RhSb/CdSe(000-1) interface | ML-DFT-r2SCAN | interface energy 0.82 J/m²
Ti3Ga/GaN(000-1) interface | ML-DFT-r2SCAN | interface energy -1.69 J/m²
Lu3Si5/AlP(001) interface | ML-DFT-r2SCAN | interface energy 0.30 J/m²
TaNi3 on InAlAs2(001) | ML-DFT-r2SCAN | interface energy 1.07 J/m²
Er5Si3/AlAs(110) interface | ML-DFT-r2SCAN | interface energy -0.35 J/m²
Au3In on BAs(110) | ML-DFT-r2SCAN | interface energy 1.04 J/m²
TaPt3 on Ge(001) | ML-DFT-r2SCAN | interface energy 0.76 J/m²
Ni2Si on GaP(110) | ML-DFT-r2SCAN | interface energy 1.35 J/m²
CaPb3/GaAs(001) interface | ML-DFT-r2SCAN | interface energy -0.01 J/m²
Zr3Si2/diamond(001) interface | ML-DFT-r2SCAN | interface energy 3.67 J/m²
α-FeSi2/α-Ga2O3(11-20) interface | ML-DFT-r2SCAN | interface energy -2.03 J/m²
TaPd2/SiGe(001) interface | ML-DFT-r2SCAN | interface energy 0.13 J/m²
V3Ir/BAs(110) interface | ML-DFT-r2SCAN | interface energy 1.54 J/m²
ScIr/GaN(10-10) interface | ML-DFT-r2SCAN | interface energy 0.54 J/m²
TiAl3/diamond(110) interface | ML-DFT-r2SCAN | interface energy 3.30 J/m²
Ca/InAs(001) interface | ML-DFT-r2SCAN | interface energy -3.52 J/m²
YRh5/6H-SiC(0001) interface | ML-DFT-r2SCAN | interface energy -0.44 J/m²
AuZn/c-BN(001) interface | ML-DFT-r2SCAN | interface energy 4.63 J/m²
Ta2Co/Ge(111) interface | ML-DFT-r2SCAN | interface energy 0.67 J/m²
PdSn/InAs(001) interface | ML-DFT-r2SCAN | interface energy 0.79 J/m²
YB12/6H-SiC(000-1) interface | ML-DFT-r2SCAN | interface energy 1.58 J/m²
Pd5B2/InAs(001) interface | ML-DFT-r2SCAN | interface energy 0.56 J/m²
YIr2/GaSb(001) interface | ML-DFT-r2SCAN | interface energy 0.50 J/m²
V3Sb on AlGaSb2(110) | ML-DFT-r2SCAN | interface energy 1.13 J/m²
Ta3Sn/CdS(10-10) interface | ML-DFT-r2SCAN | interface energy 0.51 J/m²
Fe3Si/4H-SiC(000-1) interface | ML-DFT-r2SCAN | interface energy 2.85 J/m²
Zr2Ag/diamond(001) interface | ML-DFT-r2SCAN | interface energy 2.49 J/m²
NiAl on ZnTe(110) | ML-DFT-r2SCAN | interface energy 1.39 J/m²
ZrIr2/ZnO(0001) interface | ML-DFT-r2SCAN | interface energy -1.81 J/m²
Hf5Ge3/Ga2AsP(001) interface | ML-DFT-r2SCAN | interface energy 0.26 J/m²
YAg/Si(110) interface, with S segregated at the interface | ML-DFT-r2SCAN | interface energy -0.87 J/m²
YAg on AlGaN2(000-1) | ML-DFT-r2SCAN | interface energy 0.11 J/m²